# Surrogate-model predictions for materials that may not exist (not first-principles results)

The neutral V_{Se} defect in Ag2InAlSe4 (I-4) (selenium chemical potential at its upper limit) was studied in ML-r²SCAN, where its defect formation enthalpy ΔH_f equals 2.36 eV.
The neutral V_{O} defect in CaTiO3 (R-3) (oxygen chemical potential at its upper limit) was studied in ML-r²SCAN+U, where its defect formation enthalpy ΔH_f equals 6.39 eV.
The neutral V_{Ge} defect in Sr2Pd2Ge (C2/c) (germanium chemical potential at its upper limit) was studied in ML-r²SCAN, where its defect formation enthalpy ΔH_f equals 2.23 eV.
Within ML-r²SCAN+rVV10, a neutral S vacancy in CaBi2ZrS6 (P21/c) (S-rich) is found to have a defect formation enthalpy ΔH_f of 2.23 eV.
The neutral Vac_{Te} defect in V2Cr6InTe10 (P-3m1) (tellurium chemical potential at its upper limit) was studied in ML-r²SCAN+rVV10, where its defect formation enthalpy ΔH_f equals 2.67 eV.
Within ML-r²SCAN, a neutral Se vacancy in NaSbSe2 (R-3m) (Se-rich) is found to have a defect formation enthalpy ΔH_f of 2.07 eV.
A neutral P vacancy in FeCoP (P-62m) (P-rich) was studied in ML-r²SCAN, where its defect formation enthalpy ΔH_f equals 2.48 eV.
Within ML-r²SCAN, the neutral V_{La} defect in LaTi2B (P6222) (lanthanum chemical potential at its upper limit) is found to have a defect formation enthalpy ΔH_f of 2.12 eV.
Within ML-r²SCAN, the neutral V_{Bi} defect in Sr2Bi2O2Se3 (C2/m) (bismuth chemical potential at its upper limit) is found to have a defect formation enthalpy ΔH_f of 3.58 eV.
Within ML-r²SCAN, the neutral V_{O} defect in Te18SeO53 (P4/nmm) (oxygen chemical potential at its upper limit) is found to have a defect formation enthalpy ΔH_f of 1.12 eV.
Within ML-r²SCAN, the neutral V_{Se} defect in Y5As4Se (Immm) (selenium chemical potential at its upper limit) is found to have a defect formation enthalpy ΔH_f of 4.86 eV.
Within ML-r²SCAN, a neutral Zn vacancy in Yb2Hf2Th62ZnCu2 (Pmma) (Zn-rich) is found to have a defect formation enthalpy ΔH_f of 1.48 eV.
Within ML-r²SCAN+rVV10, a neutral S vacancy in Sr4Mg2Sb2S3 (P63/m) (S-rich) is found to have a defect formation enthalpy ΔH_f of 5.21 eV.
The neutral V_{Se} defect in Ni4Pd3PtSe16 (P2/m) (selenium chemical potential at its upper limit) was studied in ML-r²SCAN+rVV10, where its defect formation enthalpy ΔH_f equals 1.19 eV.
Within ML-r²SCAN+rVV10, the neutral V_{In} defect in Y3InSe (Pnma) (indium chemical potential at its upper limit) is found to have a defect formation enthalpy ΔH_f of 2.78 eV.
Within ML-r²SCAN, the neutral V_{Ir} defect in CaIrSn4 (Pmma) (iridium chemical potential at its upper limit) is found to have a defect formation enthalpy ΔH_f of 1.99 eV.
The neutral V_{Au} defect in Cs4RbAu4 (I4/m) (gold chemical potential at its upper limit) was studied in ML-r²SCAN, where its defect formation enthalpy ΔH_f equals 0.32 eV.
Within ML-r²SCAN, the neutral V_{Pt} defect in SmPtGe2 (Immm) (platinum chemical potential at its upper limit) is found to have a defect formation enthalpy ΔH_f of 2.63 eV.
The neutral V_{Y} defect in Y8Al3Co9MoRh3 (R-3m) (yttrium chemical potential at its upper limit) was studied in ML-r²SCAN, where its defect formation enthalpy ΔH_f equals 2.29 eV.
The neutral V_{P} defect in TmSi2P2 (I4/mmm) (phosphorus chemical potential at its upper limit) was studied in ML-r²SCAN, where its defect formation enthalpy ΔH_f equals 1.69 eV.
Within ML-r²SCAN, the neutral V_{O} defect in Ba3Al2O6 (I4/mmm) (oxygen chemical potential at its upper limit) is found to have a defect formation enthalpy ΔH_f of 5.69 eV.
The neutral V_{O} defect in K2MgMnSc2O6 (Fddd) (oxygen chemical potential at its upper limit) was studied in ML-r²SCAN+U, where its defect formation enthalpy ΔH_f equals 6.81 eV.
Within ML-r²SCAN, a neutral Ta vacancy in Ta3Pd (Pm-3n) (Ta-rich) is found to have a defect formation enthalpy ΔH_f of 2.70 eV.
The neutral V_{S} defect in SmAgS2 (Pnma) (sulfur chemical potential at its upper limit) was studied in ML-r²SCAN+rVV10, where its defect formation enthalpy ΔH_f equals 2.87 eV.
The neutral V_{Ca} defect in Ca2AuP (Fm-3m) (calcium chemical potential at its upper limit) was studied in ML-r²SCAN, where its defect formation enthalpy ΔH_f equals 2.68 eV.
The neutral V_{Ag} defect in AgBSe2 (Cm) (silver chemical potential at its upper limit) was studied in ML-r²SCAN+rVV10, where its defect formation enthalpy ΔH_f equals 0.21 eV.
The neutral V_{Sb} defect in YSb3Se6 (P21/m) (antimony chemical potential at its upper limit) was studied in ML-r²SCAN+rVV10, where its defect formation enthalpy ΔH_f equals 1.42 eV.
Within ML-r²SCAN, a neutral O vacancy in BaGa2O4 (P21) (O-rich) is found to have a defect formation enthalpy ΔH_f of 4.20 eV.
Within ML-r²SCAN, the neutral V_{Al} defect in HfAl8C7 (R-3m) (aluminum chemical potential at its upper limit) is found to have a defect formation enthalpy ΔH_f of 4.11 eV.
Within ML-r²SCAN, the neutral V_{Na} defect in Ir4Na3CaCr8 (Pm) (sodium chemical potential at its upper limit) is found to have a defect formation enthalpy ΔH_f of 0.86 eV.
Within ML-r²SCAN, the neutral V_{Si} defect in Ba2Sc4AlSi8N17 (Cc) (silicon chemical potential at its upper limit) is found to have a defect formation enthalpy ΔH_f of 8.16 eV.
Within ML-r²SCAN, the neutral V_{W} defect in AgBiW2O8 (C2/m) (tungsten chemical potential at its upper limit) is found to have a defect formation enthalpy ΔH_f of 12.68 eV.